Estimates for ideal, clean interfaces

Compound & Theory & Remark & Work of separation [J/m²] \\
\hline
Ag$_2$F(10$\bar{1}$0)/PtSi(100) & ML-estimated r²SCAN+rVV10 & - & 2.8 \\
YIr$_2$(110)/Ca$_2$Ga$_2$O$_5$(010) & ML-estimated r²SCAN+rVV10 & this method failed a lab check: work of separation & 2.83 \\
OsB$_2$(110)–Ni(111) interface & ML-estimated r²SCAN+rVV10 & this method has passed no lab check, and failed one on pairs that react & 4.12 \\
LaCuO$_3$(01$\bar{1}$2)/PtP$_2$(110) & ML-estimated r²SCAN+rVV10 & this method failed a lab check: work of separation & 3.4 \\
Pb(110)/CoSn$_2$(101) & ML-estimated r²SCAN+rVV10 & - & 1.22 \\
Pnma ZrGe(110) on P-421c Pd4Se(001) & ML-estimated r²SCAN+rVV10 & - & 3.49 \\
Co$_2$MnGa(110)/AgIn$_5$Se$_8$(001) & ML-estimated r²SCAN+rVV10 & this method failed a lab check: work of separation & 1.32 \\
MgB$_2$(10$\bar{1}$1)/TaC(100) & ML-estimated r²SCAN+rVV10 & - & 2.07 \\